Neural-network predictions for known or invented materials (not calculations)

Calculations on Sm3NbO7 (Cmcm) with ML-r2SCAN yield an upper limit of the phonon spectrum of 843 cm^-1. Calculations on cubic ZnAl2 (Fm-3m) with ML-r2SCAN yield an upper limit of the phonon spectrum of 305 cm^-1. Calculations on Ta12Ti2Ag2W (P-3m1) with ML-r2SCAN yield an upper limit of the phonon spectrum of 250 cm^-1. Calculations on tetragonal Sr2LiLuO4 (P4/mmm) with ML-r2SCAN yield an upper limit of the phonon spectrum of 656 cm^-1. With ML-r2SCAN, we obtain for rhombohedral K2Na3Ga5Te4S6 (R-3m) an upper limit of the phonon spectrum of 422 cm^-1. With ML-r2SCAN, we obtain for triclinic TiGaF6 (P-1) an upper limit of the phonon spectrum of 684 cm^-1. Calculations on orthorhombic CaCdTe2 (Pmn21) with ML-r²SCAN+rVV10 yield an upper limit of the phonon spectrum of 226 cm^-1. Calculations on orthorhombic BaF3 (Pmmn) with ML-r2SCAN yield an upper limit of the phonon spectrum of 455 cm^-1. With ML-r2SCAN, we obtain for SrYAgO3 (P21/m) an upper limit of the phonon spectrum of 624 cm^-1. With ML-r²SCAN+rVV10, we obtain for IrSe6Cl3 (R-3c) an upper limit of the phonon spectrum of 274 cm^-1. With ML-r2SCAN, we obtain for orthorhombic U3Zn2Ge3 (Cmcm) an upper limit of the phonon spectrum of 216 cm^-1. Calculations on rhombohedral YMg3As3 (R-3) with ML-r²SCAN+rVV10 yield an upper limit of the phonon spectrum of 330 cm^-1. With ML-r2SCAN, we obtain for tetragonal Ni4Se (P-421c) an upper limit of the phonon spectrum of 287 cm^-1. With ML-r2SCAN, we obtain for monoclinic Ho2MgBe2Se6 (P21) an upper limit of the phonon spectrum of 549 cm^-1. Calculations on monoclinic ThVH3 (P21/c) with ML-r²SCAN+U yield an upper limit of the phonon spectrum of 1518 cm^-1. Calculations on rhombohedral MgIrF6 (R-3) with ML-r2SCAN yield an upper limit of the phonon spectrum of 673 cm^-1. Calculations on rhombohedral LiOsF6 (R-3) with ML-r2SCAN yield an upper limit of the phonon spectrum of 720 cm^-1. With ML-r²SCAN+rVV10, we obtain for monoclinic RuBr3 (C2/m) an upper limit of the phonon spectrum of 279 cm^-1. With ML-r2SCAN, we obtain for hexagonal VFe2 (P63/mmc) an upper limit of the phonon spectrum of 367 cm^-1. With ML-r2SCAN, we obtain for triclinic SrLa18Al4Co3O43 (P-1) an upper limit of the phonon spectrum of 745 cm^-1. With ML-r2SCAN, we obtain for monoclinic Ba2Ge2Sb2O9 (P2) an upper limit of the phonon spectrum of 871 cm^-1. Calculations on rhombohedral Bi2Se2S (R-3m) with ML-r²SCAN+rVV10 yield an upper limit of the phonon spectrum of 241 cm^-1. Calculations on triclinic CdC2O2N2H6Cl2 (P-1) with ML-r²SCAN+rVV10 yield an upper limit of the phonon spectrum of 3665 cm^-1. Calculations on triclinic Ti3MnTe8 (P-1) with ML-r2SCAN yield an upper limit of the phonon spectrum of 258 cm^-1.